# Estimates from a network trained on simulations for known or invented materials (not simulated directly)

With ML-r²SCAN+rVV10, we obtain for TaS2(0001) deposited on Lu2O3(110) (remark: this method failed a lab check) an ideal work of separation (W_sep) of 0.60 J/m^2.
Calculations on amorphous Hf58Ti23B19 oxide with ML-r²SCAN+rVV10 (remark: a learned potential made the glass) yield a mass per unit volume of 7.11 g/cc.
With ML-r2SCAN, we obtain for YCu5Au7 in Imm2 a formation enthalpy of -0.24 eV/atom.
Calculations on amorphous Nb2O5–SiO2 (35.1 mol% Nb2O5, 64.9 mol% SiO2) with ML-r²SCAN+rVV10 (remark: a learned potential made the glass) yield a modulus of elasticity in tension of 59 GPa.
With ML-r²SCAN+rVV10, we obtain for YAlF6 in P1, triclinic a mh* of 11.0 m_e.
Calculations on a dilute Pt solute in gold in Fm-3m, cubic with ML-r2SCAN yield a solution energy E_sol (elemental solute reference) of 0.05 eV.
With ML-r²SCAN+rVV10, we obtain for KLaTi3Bi3Sb2 in P-62m, hexagonal a bulk modulus K of 39.4 GPa.
With ML-RPBE, we obtain for Pr2FeRuSi2 (001) in P-4m2, tetragonal a RPBE adsorption energy of H of -0.12 eV.